Compound  Space group  Method  Remark  Estimated band gap [eV]
Sc7LaLi8K4Se18  I-4  ML-HSE06  -  2.78
vivianite-type Mg3(PO4)2·8H2O  -  ML-HSE06  -  7.05
Nb2CsS4  Pnnm  ML-HSE06  -  0.00
Bi2BaTe4  Cmcm  ML-DD-r2SCANH with spin-orbit coupling  -  0.59
C15H8ClNS2  P-1  ML-HSE06  -  2.44
NiInF5·7H2O  P-1  ML-HSE06  -  5.75
Nb2CuLaO7Cl  P4/mmm  ML-HSE06  -  2.45
W2CrTlO8  Pnma  ML-HSE06  -  3.59
La4GeSe3  P63/m  ML-HSE06  -  0.00
Mg2BaO3  P-3m1  ML-DD-r2SCANH with spin-orbit coupling  -  4.69
HfLiCsSe3  P-4c2  ML-HSE06  -  2.16
Ru8Zn3Na  P-1  ML-HSE06  -  0.00
Eu4Po2O  P3  ML-HSE06  -  0.91
C4H4MnN8O2  P21/c  ML-HSE06  -  3.41
BiY2AcSr2Se8  P-1  ML-HSE06  -  2.52
MnDySb3HO7  Cmc21  ML-HSE06  4f levels left out  2.84